Q: What does ML-HSE06 give for amorphous germanium magnesium oxynitride (Mg/(Ge+Mg) = 0.14, N/(N+O) = 0.06) (remark: a learned potential made the glass)?
A: The estimated gap with tail states is 4.06 eV.

Task: estimate the ML-HSE06 result for amorphous silicon lanthanum oxynitride (La/(Si+La) = 0.16, N/(N+O) = 0.27) (remark: a learned potential made the glass).
Answer: estimated gap with tail states 4.57 eV

Task: estimate the ML-HSE06 result for amorphous Si91Sc9 oxynitride with 30% N (remark: a learned potential made the glass).
Answer: estimated gap with tail states 4.38 eV

Q: What does ML-HSE06 give for a-Si0.1Se0.83S0.07 (remark: a learned potential made the glass)?
A: The estimated gap without tail states is 2.41 eV.

Q: What does ML-r2SCAN give for a-La0.48Si0.34Al0.18O1.67 (remark: a learned potential made the glass)?
A: The estimated gap with tail states is 4.44 eV.

Q: What does ML-HSE06 give for a-Si0.84Sc0.16O1.92 (remark: a learned potential made the glass)?
A: The estimated gap with tail states is 5.86 eV.

Q: What does ML-r2SCAN give for amorphous Sc72Y28 oxide (remark: a learned potential made the glass)?
A: The estimated gap with tail states is 4.00 eV.

Task: estimate the ML-HSE06 result for amorphous silicon magnesium oxynitride (Mg/(Si+Mg) = 0.08, N/(N+O) = 0.27) (remark: a learned potential made the glass).
Answer: estimated gap with tail states 4.71 eV

Q: What does ML-HSE06 give for a-Si0.57Al0.38La0.05O1.785 (remark: a learned potential made the glass)?
A: The estimated gap with tail states is 5.67 eV.

Task: estimate the ML-r2SCAN result for amorphous silicon aluminum oxynitride (Al/(Si+Al) = 0.47, N/(N+O) = 0.05) (remark: a learned potential made the glass).
Answer: estimated gap with tail states 4.05 eV

Q: What does ML-r²SCAN+D3 give for a-Ge0.31Si0.12Sb0.04Te0.53 (remark: a learned potential made the glass)?
A: The estimated gap without tail states is 1.05 eV.

Q: What does ML-r2SCAN give for amorphous silicon aluminum titanium oxynitride (Al/(Si+Al+Ti) = 0.2, Ti/(Si+Al+Ti) = 0.06, N/(N+O) = 0.34) (remark: a learned potential made the glass)?
A: The estimated gap with tail states is 2.23 eV.

Task: estimate the ML-HSE06 result for a-Ga0.15As0.41Se0.07S0.37 (remark: a learned potential made the glass).
Answer: estimated gap without tail states 2.09 eV

Task: estimate the ML-r2SCAN result for amorphous Ag56Ge44 oxide (remark: a learned potential made the glass).
Answer: estimated gap with tail states 2.20 eV

Q: What does ML-r2SCAN give for amorphous aluminum titanium oxynitride (Ti/(Al+Ti) = 0.1, N/(N+O) = 0.12) (remark: a learned potential made the glass)?
A: The estimated gap with tail states is 2.66 eV.

Q: What does ML-r2SCAN give for amorphous As72Al17Y11 oxynitride with 24% N (remark: a learned potential made the glass)?
A: The estimated gap with tail states is 2.81 eV.

Q: What does ML-HSE06 give for a-Ge0.14Se0.86 (remark: a learned potential made the glass)?
A: The estimated gap without tail states is 2.33 eV.

Q: What does ML-HSE06 give for amorphous Si72Ta28 oxynitride with 36% N (remark: a learned potential made the glass)?
A: The estimated gap with tail states is 3.28 eV.

Q: What does ML-r2SCAN give for amorphous Al72La28 oxide (remark: a learned potential made the glass)?
A: The estimated gap with tail states is 4.13 eV.

Task: estimate the ML-r2SCAN result for Al16.6Si10Sr7.3Ti4.6O61.5 glass (remark: a learned potential made the glass).
Answer: estimated gap with tail states 3.53 eV

Q: What does ML-r2SCAN give for a-Si0.67Mg0.18Sc0.15O1.745 (remark: a learned potential made the glass)?
A: The estimated gap with tail states is 4.35 eV.

Q: What does ML-HSE06 give for amorphous As74Ta26 oxide (remark: a learned potential made the glass)?
A: The estimated gap with tail states is 4.47 eV.

Q: What does ML-HSE06 give for amorphous gallium tantalum oxynitride (Ta/(Ga+Ta) = 0.12, N/(N+O) = 0.22) (remark: a learned potential made the glass)?
A: The estimated gap with tail states is 3.50 eV.

Q: What does ML-HSE06 give for amorphous Ge21As19Te29Se31 (remark: a learned potential made the glass)?
A: The estimated gap without tail states is 1.68 eV.